Estimated by a model fitted to DFT

Within surrogate r2SCAN, Mn_i migration in 4H-silicon carbide [P6_3mc, no. 186] (singly positive) is found to have a migration barrier of 3.29 eV.